Rough figures, taken from calculations and perturbed at random.

In approximate HSE06, the binding energy Eb (n-type limit, EF = Ec, positive = bound) associated with the (V_In + Zn_In) complex in bixbyite In2O3 (remark: Zn_In–v_In(-4) may not be converged) is about -1.26 eV.
With approximate PBE0, the binding energy Eb ((C_N-Hf_Al)× formed from C_N′ + Hf_Al•, positive = bound) for the (Hf_Al + C_N) complex in AlN is 0.7 eV.
The approximate HSE06 result for the binding energy Eb ((B_N-Mg_B)••• formed from B_N• + Mg_B• + h⁺, positive = bound) of the (Mg_B + B_N) complex in hexagonal BN (remark: B_N–Mg_B(+3) may not be converged; B_N(+1) may not be converged) is 7.96 eV.
Density functional theory with approximate r²SCAN puts the binding energy Eb ((Cu_Ga-S_As)× formed from Cu_Ga′ + S_As•, positive = bound) for Cu on Ga's site next to S on As's site in zinc-blende GaAs (F-43m) at about 0.96 eV.
The short answer is that the approximate HSE06 binding energy Eb (EF = Ev + Eg/2, positive = bound) for Mg on Ga's site next to O on N's site in wurtzite GaN (P63mc) is about 0.7 eV.
With the approximate PBE0 functional, the binding energy Eb ((Sr_Hf-Ta_Hf)× formed from Sr_Hf′ + Ta_Hf•, positive = bound) for the (Ta_Hf + Sr_Hf) complex in baddeleyite-type HfO2 works out to 0.47 eV.
Here the binding energy Eb ((Hf_La-O_i)• formed from Hf_La• + O_i×, positive = bound) for Hf on La's site next to interstitial O in hexagonal La2O3 (P-3m1) is given by approximate r²SCAN as 0.36 eV.
Checked the approximate HSE06 binding energy Eb ((As_N-Mn_Ga)× formed from As_N× + Mn_Ga×, positive = bound) for the (Mn_Ga + As_N) complex in GaN and got 1.2 eV.
Density functional theory with approximate r²SCAN puts the binding energy Eb ((Cu_Ga-In_Ga)′′ formed from Cu_Ga′′ + In_Ga×, positive = bound) for the (In_Ga + Cu_Ga) complex in GaAs at about 0.27 eV.
For C on B's site next to O on N's site in BN (F-43m), the binding energy Eb ((C_B-O_N)• formed from C_B× + O_N•, positive = bound) at the approximate r²SCAN level of theory is about 1.9 eV.
If approximate PBE0 is used for the (Mg_Hf + C_O) complex in ferroelectric orthorhombic HfO2, the resulting binding energy Eb ((C_O-Mg_Hf)• formed from C_O••• + Mg_Hf′′, positive = bound) is 2.25 eV.
